Within ML-r2SCAN, Al7Zn14Ga2FeO14 (space group I4/mmm) is found to have an RMS Fermi velocity of 6.28 ×10⁵ m/s.
V2AlSb3 (space group P-4m2) was studied in ML-r2SCAN, where its RMS Fermi velocity equals 2.40 ×10⁵ m/s.
Mg5PSe4 (space group I4/mmm) was studied in ML-r²SCAN+rVV10, where its RMS Fermi velocity equals 4.73 ×10⁵ m/s.
SrYInAl (space group F-43m) was studied in ML-r2SCAN, where its RMS Fermi velocity equals 6.74 ×10⁵ m/s.
Within ML-r2SCAN, ScCo4B4 (space group P42/nmc) is found to have an RMS Fermi velocity of 2.12 ×10⁵ m/s.
Within ML-r2SCAN, VAg (space group Cmcm) is found to have an RMS Fermi velocity of 3.80 ×10⁵ m/s.
Within ML-r2SCAN, Ca2Cu9Au (space group Imm2) is found to have an RMS Fermi velocity of 6.52 ×10⁵ m/s.
Ru9PdAs7 (space group P-6) was studied in ML-r2SCAN, where its RMS Fermi velocity equals 2.51 ×10⁵ m/s.